Estimates, from a fitted model

MnP₃Rh [Cmmm] sample notes — ML-estimated Debye temperature should be 331 kelvin.